Estimates for ideal, clean interfaces

ML-estimated r2SCAN+rVV10 predicts that a CdSnP2 (100) [I-42d]/BaSnO3 (100) [Pm-3m] junction has a work of separation of 1.01 J/m^2.
ML-estimated r2SCAN+rVV10 predicts that a MoSi2 (001) [I4/mmm]/NbIr3 (100) [Pm-3m] junction has a work of separation of 5.28 J/m^2.
ML-estimated r2SCAN+rVV10 predicts that a CoSi2 (110) [Fm-3m]/Dy (10-10) [P6_3/mmc] junction has a work of separation of 3.84 J/m^2.
ML-estimated r2SCAN+rVV10 predicts that P63/mmc Os(10-11) on Fm-3m Ba2MgWO6(111) (remark: this method failed a lab check: work of separation) has a work of separation of 1.64 J/m^2.
ML-estimated r2SCAN+rVV10 gives P63/mmc Tm(10-11) on R-3 CaSnO3(10-14) (remark: this method failed a lab check: work of separation) a work of separation of 3.69 J/m^2.
ML-estimated r2SCAN+rVV10 predicts that a LiI (100) [Fm-3m]/AlP (110) [F-43m] junction has a work of separation of 0.37 J/m^2.
ML-estimated r2SCAN+rVV10 gives a Li (110) [Im-3m]/La2O2S (01-11) [P-3m1] junction (remark: this method failed a lab check: work of separation) a work of separation of 0.74 J/m^2.
ML-estimated r2SCAN+rVV10 predicts that P6/mmm SrPd5(0001) on Fm-3m Rh(110) has a work of separation of 3.94 J/m^2.